Estimated by a model fitted to DFT

## P-421m BaS3(101) deposited on Cmcm InPO4(010)
surrogate r2SCAN+rVV10 results
work of separation: 0.88 J/m^2

## P63/mmc Co(10-10) on Pm-3n V3Sb(100)
surrogate r2SCAN+rVV10 results
work of separation: 3.93 J/m^2

## Fd-3m Si(110) deposited on Pmc21 InGaN2(100) [wurtzite (11-20)]
surrogate r2SCAN+rVV10 results
work of separation: 2.46 J/m^2

## Cmcm Pd3Te2(010) deposited on Fm-3m MnS(100)
surrogate r2SCAN+rVV10 results
remark: this method failed a lab check: work of separation
work of separation: 0.95 J/m^2

## Fm-3m PrH2(111) on P63/mmc Ti2AlC(0001)
surrogate r2SCAN+rVV10 results
work of separation: 2.32 J/m^2

## R-3m Sb(0001) deposited on Cmc21 SrBi2Ta2O9(100)
surrogate r2SCAN+rVV10 results
remark: this method failed a lab check: work of separation
work of separation: 0.36 J/m^2

## P-3m1 Pd3P2S8(0001) on Fm-3m CdF2(111)
surrogate r2SCAN+rVV10 results
work of separation: 0.13 J/m^2

## P63/mmc ZrNi3(0001) deposited on I4/mcm Ir3Si(101)
surrogate r2SCAN+rVV10 results
work of separation: 5.21 J/m^2

## Im-3m W(110) deposited on Pnma CaTiO3(100)
surrogate r2SCAN+rVV10 results
remark: this method failed a lab check: work of separation
work of separation: 2.24 J/m^2

## Im-3m V(110) on P63mc InN(11-20)
surrogate r2SCAN+rVV10 results
remark: this method failed a lab check: work of separation
work of separation: 4.26 J/m^2

## Pm-3m TmMg(100) deposited on Pa-3 PdAs2(100)
surrogate r2SCAN+rVV10 results
work of separation: 3.17 J/m^2

## R-3m LiPb(10-11) deposited on Pm-3m ThRh3(100)
surrogate r2SCAN+rVV10 results
work of separation: 3.14 J/m^2

## Cmcm CaTi2O4(021) deposited on P42/mnm MgF2(101)
surrogate r2SCAN+rVV10 results
remark: this method failed a lab check: work of separation
work of separation: 1.07 J/m^2

## P6322 Ni3N(10-11) deposited on P63/mmc Ho(10-10)
surrogate r2SCAN+rVV10 results
work of separation: 4.19 J/m^2

## I4/mmm Mn2Au(001) deposited on I-42d CaGeN2(110)
surrogate r2SCAN+rVV10 results
remark: this method failed a lab check: work of separation
work of separation: 2.25 J/m^2

## P6/mmm ZrB2(10-11) deposited on Pm-3m TbZn(111)
surrogate r2SCAN+rVV10 results
work of separation: 2.95 J/m^2